ML-r2SCAN+rVV10 predicts that monolayer WSi2N4 in contact with Cu(111) has a unrelaxed work of separation of 0.4 J/m².
ML-r2SCAN+rVV10 predicts that monolayer h-BN in contact with IrO2(110) has a unrelaxed work of separation of 0.7 J/m².
ML-r2SCAN+rVV10 predicts that monolayer SnS in contact with HfTe2 has a unrelaxed work of separation of 0.3 J/m².
ML-r2SCAN+rVV10 gives monolayer SnS2 in contact with In(001) a unrelaxed work of separation of 0.9 J/m².
ML-r2SCAN+rVV10 predicts that monolayer ZrSe2 in contact with Bi(01-12) has a unrelaxed work of separation of 0.4 J/m².
ML-r2SCAN+rVV10 predicts that monolayer ZrNCl in contact with Hf(0001) has a unrelaxed work of separation of 1.1 J/m².
ML-r2SCAN+rVV10 gives monolayer SnS2 in contact with ZrC(100) a unrelaxed work of separation of 0.9 J/m².
ML-r2SCAN+rVV10 predicts that monolayer PdS2 in contact with Ti3C2Cl2 has a unrelaxed work of separation of 0.2 J/m².
ML-r2SCAN+rVV10 gives monolayer GeS on TiTe2 a unrelaxed work of separation of 0.3 J/m².
ML-r2SCAN+rVV10 gives monolayer SnS on Pd(100) a unrelaxed work of separation of 2.5 J/m².
ML-r2SCAN+rVV10 predicts that monolayer PtTe2 in contact with Os(0001) has a unrelaxed work of separation of 1.8 J/m².
ML-r2SCAN+rVV10 predicts that monolayer GeS in contact with TiN(100) has a unrelaxed work of separation of 0.8 J/m².
ML-r2SCAN+rVV10 predicts that monolayer PdSe2 in contact with IrTe2 has a unrelaxed work of separation of 0.3 J/m².
ML-r2SCAN+rVV10 predicts that monolayer PtTe2 in contact with Zn(0001) has a unrelaxed work of separation of 0.6 J/m².
ML-r2SCAN+rVV10 gives monolayer GaSe in contact with Ta(110) a unrelaxed work of separation of 4.2 J/m².
ML-r2SCAN+rVV10 predicts that monolayer α-In2Se3 (octahedral In down) in contact with VTe2 has a unrelaxed work of separation of 0.3 J/m².
ML-r2SCAN+rVV10 gives monolayer ZrSe2 in contact with Tl(0001) a unrelaxed work of separation of 0.6 J/m².
ML-r2SCAN+rVV10 predicts that monolayer Bi2Se3 in contact with HfSiS has a unrelaxed work of separation of 0.3 J/m².
ML-r2SCAN+rVV10 predicts that monolayer WSSe (Se side down) in contact with PdBi2 has a unrelaxed work of separation of 0.3 J/m².
ML-r2SCAN+rVV10 gives monolayer BiOI on V(110) a unrelaxed work of separation of 1.0 J/m².
ML-r2SCAN+rVV10 predicts that monolayer MoSe2 in contact with PdTe2 has a unrelaxed work of separation of 0.3 J/m².
ML-r2SCAN+rVV10 predicts that monolayer MoTe2 in contact with PdBi2 has a unrelaxed work of separation of 0.3 J/m².
ML-r2SCAN+rVV10 predicts that monolayer ZrNCl in contact with In(001) has a unrelaxed work of separation of 0.3 J/m².
ML-r2SCAN+rVV10 gives monolayer WS2 in contact with Ag(110) a unrelaxed work of separation of 0.7 J/m².
ML-r2SCAN+rVV10 gives monolayer MoSe2 in contact with ZrSiSe a unrelaxed work of separation of 0.3 J/m².
ML-r2SCAN+rVV10 predicts that monolayer MoSSe (S side down) in contact with Sn(100) has a unrelaxed work of separation of 0.4 J/m².
ML-r2SCAN+rVV10 predicts that monolayer SnSe in contact with ZrSiS has a unrelaxed work of separation of 0.4 J/m².
ML-r2SCAN+rVV10 gives monolayer MoS2 in contact with Sb(0001) a unrelaxed work of separation of 0.3 J/m².
ML-r2SCAN+rVV10 gives monolayer ZrS2 on Mg(0001) a unrelaxed work of separation of 1.1 J/m².
ML-r2SCAN+rVV10 predicts that monolayer α-In2Se3 (octahedral In down) on Pd(110) has a unrelaxed work of separation of 1.8 J/m².
ML-r2SCAN+rVV10 predicts that monolayer antimonene in contact with Co(0001) has a unrelaxed work of separation of 1.5 J/m².
ML-r2SCAN+rVV10 gives monolayer MoSSe (Se side down) in contact with Mo(110) a unrelaxed work of separation of 1.6 J/m².